# A fitted model's guesses for known or invented materials

Task: estimate the ML-HSE06 hybrid DFT result for Sb(NO3)3 [P21/c].
Answer: estimated energy band gap 4.54 eV

Q: What does ML-HSE06 hybrid DFT give for TlFeTiO₅ [P-1, triclinic]?
A: The estimated energy band gap is 2.92 eV.

Task: estimate the ML-HSE06 hybrid DFT result for La₂RuSi [Amm2, orthorhombic].
Answer: estimated energy band gap 0.00 eV

Task: estimate the ML-DD-r2SCANH with spin-orbit coupling result for In₂Ga₄O₉ [P6₃/mcm, hexagonal].
Answer: estimated energy band gap 4.63 eV